Approximate values from a learned model for possibly hypothetical materials:

crystal	space group	system	theory	remark	IP [eV]
Na4LiCoF8	Cmmm	(021) surface	ML-r2SCAN+U	-	6.36
orthorhombic SnO5Se	Pnma	(011) slab	ML-r²SCAN	-	8.39
Na2Cu4S3	C2/m	(001) surface	ML-r²SCAN	-	3.02
tetragonal Y4Si2O7S3	I41/amd	(001) slab	ML-r²SCAN	-	6.20
monoclinic Ta12Bi3LaO36	Cm	(100) slab	ML-r²SCAN	-	7.12
orthorhombic Sn2Dy2Se2OF4	Cmc21	(100) slab	ML-r2SCAN+rVV10	4f levels left out	5.24
monoclinic SnAl4Te3	Cm	(001) slab	ML-r²SCAN	-	4.90
monoclinic Al2Be11Si11P24	C2	(110) slab	ML-r²SCAN	-	5.54
tetragonal Cu12YCaK3S11	P4/mmm	(001) slab	ML-r²SCAN	-	1.65
monoclinic Nb3Ba4Br23	Cc	(010) slab	ML-r²SCAN	-	6.95
trigonal Al2Ca2Se5	P-3m1	(0001) slab	ML-r2SCAN+rVV10	-	5.32
ZnSb2Se4	P21/m	(001) surface	ML-r2SCAN+rVV10	-	5.43